Ag2TaO3F (C2/c), O vacancy | ML-DD-RSH-CAM (remark: further charges may be stable) | transition level above valence band (+1/0) 2.56 eV
TiBr3 (P63/mcm), at 300 K | ML-r2SCAN+U+rVV10 | isotopically pure lattice thermal conductivity 3.3 W/(m K)